Estimated by a model fitted to DFT

Formula; Functional; Work of interfacial separation [J/m²]
film of cubic Fe(111) on cubic MgPd(111); estimated r2SCAN+rVV10; 2.6
R-3 ZnSnF6(01-12) on P63mc AlN(11-20); estimated r2SCAN+rVV10; 2.41